Machine-learning estimates, not calculations

| Formula | Space group | System | Functional | Result |
|---|---|---|---|---|
| alpha-quartz SiO2 | P3221 | interstitial N atom and substitutional Hf on the Si site side by side | ML-estimated HSE06 | complex binding energy for total charge -1 0.61 eV |
| diamond cubic Si | Fd-3m | Bi substituting for Si in the first coordination shell of substitutional Pd on the Si site | ML-estimated HSE06 | binding energy (positive if they attract) (Fermi level at the conduction band's bottom) 0.79 eV |
| corundum (Al2O3) | - | complex of the O_i defect and a single K interstitial at nearest-neighbour separation | surrogate HSE06 | association energy for K_i(+1) + O_i(-2) → K_i–O_i(-1) 1.46 eV |
| Hf0.5Zr0.5O2 in hafnia's polar orthorhombic form, with Hf and Zr in alternate (001) planes | - | single Zr interstitial paired with La substituting for Hf at nearest-neighbour distance | ML-predicted HSE06 | binding energy when E_F lies at mid-gap 1.08 eV |
| monoclinic ZrO2 | - | F_i defect and the Mo-on-Zr substitution side by side | ML-estimated HSE06 | defect-pair binding energy for Mo_Zr(+2) + F_i(0) → Mo_Zr–F_i(+2) -0.04 eV |
| cubic BN | - | Na at a site normally held by B paired with C occupying one N site at nearest-neighbour distance | ML-predicted HSE06 | binding energy (positive if they attract) (C_N(-1) + Na_B(0) → C_N–Na_B(-1)) 1.4 eV |
| zinc-blende SiGe | F-43m | Li atom at an interstitial site beside C in place of one Si atom, an ordered alloy | ML-estimated HSE06 | E_B (neutral) -0.06 eV |
| bixbyite In2O3 | - | nearest-neighbor pair of a potassium interstitial and boron in place of one indium atom | estimated HSE06 | binding energy (positive if they attract) (Fermi level at the conduction band's bottom) 0.54 eV |
| diamond-cubic Ge | Fd-3m | Cl replacing a Ge atom next to an extra, interstitial N atom | ML-estimated HSE06 | defect-pair binding energy for Cl_Ge(+2) + N_i(0) → Cl_Ge–N_i(+2) 1.82 eV |
| 4H-SiC | - | nearest-neighbor pair of interstitial C and substitutional Pt on the C sublattice | ML-predicted HSE06 | binding energy of the 0 complex 2.58 eV |
| alpha-GaN | - | Y on Ga's site next to interstitial Fe | estimated HSE06 | energy gain upon Y_Ga(0) + Fe_i(+3) → Y_Ga–Fe_i(+3) 0.22 eV |
| monoclinic HfO2 | - | missing O atom next to an extra, interstitial K atom | ML-HSE06 | binding energy when E_F lies at the conduction band's bottom 1.29 eV |